Approximate values from a learned model for materials that may not exist (not calculations):

According to ML-r²SCAN with spin–orbit coupling, Mg2Ti6O11N2 (P21/m) has a r2SCAN gap with SOC of 2.29 eV. At the ML-r²SCAN with spin–orbit coupling level, ScCa2O3F (P4/nmm, #129) shows a r2SCAN gap with SOC of 4.35 eV. According to ML-r²SCAN with spin–orbit coupling, Bi2H13C7Br2NO2 (Pmmn) has a r2SCAN gap with SOC of 2.76 eV. At the ML-r²SCAN with spin–orbit coupling level, CdCs2B9Se9 (P-1, #2) shows a r2SCAN gap with SOC of 2.58 eV. According to ML-r²SCAN with spin–orbit coupling, Ga2Ca9Na3S3N7 (P3, #143) has a r2SCAN gap with SOC of 1.96 eV. According to ML-r²SCAN with spin–orbit coupling, calcium pyrotantalate (C2/m, #12) has a r2SCAN gap with SOC of 5.13 eV. According to ML-r²SCAN with spin–orbit coupling, V2CuBa6O12 (C2/m, #12) has a r2SCAN gap with SOC of 1.31 eV. At the ML-r²SCAN with spin–orbit coupling level, Al2CaSe4 (Cccm, #66) shows a r2SCAN gap with SOC of 3.35 eV. According to ML-r²SCAN with spin–orbit coupling, bismuth orthoborate (Ama2, #40) has a r2SCAN gap with SOC of 2.90 eV. At the ML-r²SCAN with spin–orbit coupling level, RbNaLiTlCl4 (Pnma) shows a r2SCAN gap with SOC of 4.14 eV. At the ML-r²SCAN with spin–orbit coupling level, Mg6Si2NF (Fm-3m, #225) shows a r2SCAN gap with SOC of 0.49 eV. At the ML-r²SCAN with spin–orbit coupling level, As2S2O9 (Cc) shows a r2SCAN gap with SOC of 4.70 eV.